Estimates, from a fitted model

For each compound: ML-estimated phonon thermal conductivity [W/m·K]; ML-estimated enthalpy of formation from the elements [eV/atom]
Ga₄Se₃ 2.3, -0.59
Mg2Ge0.036B2P0.684Ir5 7.8, -0.52
Rb₂EuGeSe₄ 0.63, -1.35
Sb₂SiTi₅ 6.0, -0.72
Ag₂MgSiS₄ 0.59, -0.81
NbAl₀.₉₅Sn₀.₀₅Ru₂ 6.8, -0.68
CeTeF 2.9, -2.94
Sm₄CdSe 1.9, -0.76